interface of GaAs₁₋ₓSbₓ (x = 0.5) with In₀.₁₂₅Ga₀.₈₇₅As₀.₁₂₅Sb₀.₈₇₅ on InP(001)
functional: ML-HSE06 + SOC
remark: this method failed a lab check
hole barrier from the first layer into the second: -0.42 eV

interface of AlAs with Al₀.₂₅Ga₀.₇₅As₀.₈₁₂₅P₀.₁₈₇₅ on GaAs(001)
functional: ML-HSE06 + SOC
remark: this method failed a lab check
hole barrier from the first layer into the second: -0.38 eV

Al0.1875Ga0.8125As0.0625P0.9375/In0.3125Al0.6875P on GaAs(110)
functional: ML-HSE06 + SOC
remark: this method failed a lab check
hole barrier from the first layer into the second: 0.40 eV

AlAs0.25P0.75/In0.5625Al0.3125Ga0.125P on In0.125Ga0.875As(001)
functional: ML-HSE06 + SOC
remark: this method failed a lab check
hole barrier from the first layer into the second: -0.09 eV

interface of HgₓZn₁₋ₓTe (x = 0.4375) with Cd₀.₈₇₅Mg₀.₁₂₅Se₀.₂₅Te₀.₇₅ on CdTe(001)
functional: ML-HSE06 + SOC
remark: this method failed a lab check
hole barrier from the first layer into the second: 0.45 eV

interface of CdS₁₋ₓSeₓ (x = 0.625) with AlSb on GaAs₀.₃₁₂₅Sb₀.₆₈₇₅(001)
functional: ML-HSE06 + SOC
remark: this method failed a lab check
hole barrier from the first layer into the second: -1.45 eV

interface of Ge with Al₀.₄₃₇₅Ga₀.₅₆₂₅As₀.₇₅Sb₀.₂₅ on Ge(110)
functional: ML-HSE06 + SOC
remark: this method failed a lab check
hole barrier from the first layer into the second: 0.44 eV

interface of InₓAl₁₋ₓN (x = 0.3125) with AlₓGa₁₋ₓN (x = 0.3125) on GaN(0001)
functional: ML-HSE06 + SOC
remark: this method failed a lab check
hole barrier from the first layer into the second: 0.21 eV

interface of Ge with AlAs₀.₆₈₇₅P₀.₀₆₂₅Sb₀.₂₅ on Zn₀.₄₃₇₅Cd₀.₅₆₂₅Se(110)
functional: ML-HSE06 + SOC
remark: this method failed a lab check
hole barrier from the first layer into the second: 0.89 eV

interface of ZnS₁₋ₓSeₓ (x = 0.875) with Si₁₋ₓGeₓ (x = 0.3125) on Si₀.₂₅Ge₀.₇₅(001)
functional: ML-HSE06 + SOC
remark: this method failed a lab check
hole barrier from the first layer into the second: -1.00 eV

interface of Ge₁₋ₓSnₓ (x = 0.09375) with GaAs₁₋ₓPₓ (x = 0.1875) on AlP₀.₈₇₅Sb₀.₁₂₅(001)
functional: ML-HSE06 + SOC
remark: this method failed a lab check
hole barrier from the first layer into the second: 0.93 eV

interface of GaN with In₀.₁₈₇₅Al₀.₃₇₅Ga₀.₄₃₇₅N on Al₀.₀₆₂₅Ga₀.₉₃₇₅N(101̄0)
functional: ML-HSE06 + SOC
remark: this method failed a lab check
hole barrier from the first layer into the second: 0.07 eV

In0.1875Ga0.8125As0.9375P0.0625/In0.75Al0.25P on InP(001)
functional: ML-HSE06 + SOC
remark: this method failed a lab check
hole barrier from the first layer into the second: 0.59 eV

interface of InₓGa₁₋ₓSb (x = 0.375) with In₀.₅Al₀.₁₂₅Ga₀.₃₇₅Sb on InSb(001)
functional: ML-HSE06 + SOC
remark: this method failed a lab check
hole barrier from the first layer into the second: 0.10 eV

interface of Al₀.₅₆₂₅Ga₀.₄₃₇₅As₀.₉₃₇₅Sb₀.₀₆₂₅ with In₀.₁₂₅Al₀.₈₇₅As₀.₅Sb₀.₅ on GaSb(001)
functional: ML-HSE06 + SOC
remark: this method failed a lab check
hole barrier from the first layer into the second: 0.08 eV

interface of Ga₀.₃₁₂₅Al₀.₆₈₇₅As₀.₁₈₇₅P₀.₈₁₂₅ with ZnS₁₋ₓSeₓ (x = 0.5625) on GaAs(001)
functional: ML-HSE06 + SOC
remark: this method failed a lab check
hole barrier from the first layer into the second: 0.48 eV

interface of InₓGa₁₋ₓAs (x = 0.6875) with In₀.₁₈₇₅Al₀.₆₈₇₅Ga₀.₁₂₅As₀.₅₆₂₅Sb₀.₄₃₇₅ on InP(001)
functional: ML-HSE06 + SOC
remark: this method failed a lab check
hole barrier from the first layer into the second: -0.07 eV

interface of GaSb with InₓAl₁₋ₓP (x = 0.875) on InP(001)
functional: ML-HSE06 + SOC
remark: this method failed a lab check
hole barrier from the first layer into the second: 1.30 eV

interface of Ge with AlₓGa₁₋ₓAs (x = 0.9375) on Al₀.₃₁₂₅Ga₀.₆₈₇₅As(001)
functional: ML-HSE06 + SOC
remark: this method failed a lab check
hole barrier from the first layer into the second: 1.19 eV

interface of HgₓZn₁₋ₓS (x = 0.375) with ZnₓHg₁₋ₓSe (x = 0.875) on GaAs₀.₁₂₅P₀.₈₇₅(001)
functional: ML-HSE06 + SOC
remark: this method failed a lab check
hole barrier from the first layer into the second: -0.55 eV

In0.375Ga0.625As/In0.75Al0.25As0.625P0.375 on InP(001)
functional: ML-HSE06 + SOC
remark: this method failed a lab check
hole barrier from the first layer into the second: 0.30 eV

interface of In₀.₁₂₅Al₀.₂₅Ga₀.₆₂₅Sb with InP on GaSb(001)
functional: ML-HSE06 + SOC
remark: this method failed a lab check
hole barrier from the first layer into the second: 0.77 eV

interface of AlₓGa₁₋ₓAs (x = 0.0625) with Si₀.₁₈₇₅Ge₀.₆₈₇₅Sn₀.₁₂₅ on GaAs(001)
functional: ML-HSE06 + SOC
remark: this method failed a lab check
hole barrier from the first layer into the second: -0.71 eV

interface of MgS₁₋ₓTeₓ (x = 0.6875) with GaSb on CdS(001)
functional: ML-HSE06 + SOC
remark: this method failed a lab check
hole barrier from the first layer into the second: -1.55 eV

interface of Si₀.₉₀₆₂₅Ge₀.₀₆₂₅Sn₀.₀₃₁₂₅ with Sn on Si(001)
functional: ML-HSE06 + SOC
remark: this method failed a lab check
hole barrier from the first layer into the second: -0.93 eV

interface of ZnS₁₋ₓTeₓ (x = 0.8125) with In₀.₁₈₇₅Al₀.₈₁₂₅As₀.₆₂₅P₀.₃₇₅ on GaAs(110)
functional: ML-HSE06 + SOC
remark: this method failed a lab check
hole barrier from the first layer into the second: 0.61 eV

interface of Si₁₋ₓGeₓ (x = 0.5) with Al₀.₆₈₇₅Ga₀.₃₁₂₅As₀.₅P₀.₅ on Ge(110)
functional: ML-HSE06 + SOC
remark: this method failed a lab check
hole barrier from the first layer into the second: 0.82 eV

interface of GaAs₁₋ₓSbₓ (x = 0.1875) with AlAs on In₀.₁₂₅Al₀.₈₇₅As(001)
functional: ML-HSE06 + SOC
remark: this method failed a lab check
hole barrier from the first layer into the second: 0.81 eV

interface of Si₁₋ₓSnₓ (x = 0.125) with GaAs₁₋ₓPₓ (x = 0.625) on GaAs(001)
functional: ML-HSE06 + SOC
remark: this method failed a lab check
hole barrier from the first layer into the second: 0.24 eV

interface of GaSb with InₓAl₁₋ₓAs (x = 0.4375) on Al₀.₆₂₅Ga₀.₃₇₅As₀.₁₈₇₅Sb₀.₈₁₂₅(001)
functional: ML-HSE06 + SOC
remark: this method failed a lab check
hole barrier from the first layer into the second: 0.81 eV

interface of In₀.₁₈₇₅Al₀.₁₂₅Ga₀.₆₈₇₅As₀.₅P₀.₅ with Ge on GaAs(001)
functional: ML-HSE06 + SOC
remark: this method failed a lab check
hole barrier from the first layer into the second: -0.82 eV

Si0.25Ge0.75/Si0.4375Ge0.5625 on Si0.71875Ge0.28125(001)
functional: ML-HSE06 + SOC
remark: this method failed a lab check
hole barrier from the first layer into the second: 0.20 eV